# Surrogate-model predictions for known or invented materials

Compound & Theory & Interface energy E$_{int}$ [J/m^2] \\
\hline
AlGaSb$_{2}$ (001) covered by Pt & ML-r2SCAN & -2.50 \\
ZnO (000$\bar{1}$) covered by TiPt$_{3}$ & ML-r2SCAN & 0.21 \\
Si (110) covered by CuSe$_{2}$ & ML-r2SCAN & 0.05 \\
β-Ga$_{2}$O$_{3}$ (001) covered by Ca & ML-r2SCAN & -5.75 \\
NbPtSi on Si(001) & ML-r2SCAN & 1.13 \\
GaSb (110) covered by YCo$_{5}$ & ML-r2SCAN & 0.52 \\
CdTe (110) covered by HfSn & ML-r2SCAN & 0.41 \\
4H-SiC (0001) covered by Zr$_{2}$Cu & ML-r2SCAN & 0.84 \\